ML-r²SCAN+rVV10 gives Ag2CePbBr8 (P-1) an electron band mass of 43 m_0.